ML-r2SCAN meta-GGA gives amorphous Si55B17Ga19Ni9 (remark: a learned potential made the glass; the modulus is about 15% above a fully relaxed glass's) a Young's modulus of 104 GPa.
ML-r2SCAN meta-GGA gives the (10-14) surface plane of NbNdSi2 [R-3m] a work function of 3.97 eV.